At the ML-r2SCAN meta-GGA level, LaAu₉Sn₂ (R-3m, no. 166) shows a formation energy of -0.2 eV per atom. According to ML-r2SCAN meta-GGA, Ti9C2N4 (P-3c1) has a formation energy of -1.4 eV per atom. At the ML-r2SCAN meta-GGA level, Na₃KY₄ZnF₁₈ (P3, no. 143) shows a formation energy of -3.8 eV per atom. According to ML-r2SCAN meta-GGA, La₃Pt₃Si (Pmmn, no. 59) has a formation energy of -1.2 eV per atom. According to ML-r²SCAN+rVV10, Au₂RuTe₃ (R32, no. 155) has a formation energy of 0.0 eV per atom. According to ML-r²SCAN+U+rVV10, Ti(NH3)2Pb2O4 (C2/c) has a formation energy of -1.2 eV per atom. According to ML-r2SCAN meta-GGA, SrNiAsSb2 (P21/m) has a formation energy of -0.6 eV per atom. According to ML-DFT (PBEsol), V₂Ga₅Ge (P-4m2, no. 115) has a formation energy of -0.2 eV per atom.